Machine-learning estimates, not calculations

| compound | system | functional | remark | transition level above valence band (0/-1) [eV] |
|---|---|---|---|---|
| monoclinic ZrO2 | Ca atom occupying a Zr site paired with Zn replacing a Zr atom | ML-predicted HSE06 | shallow levels aren't counted | 1.12 |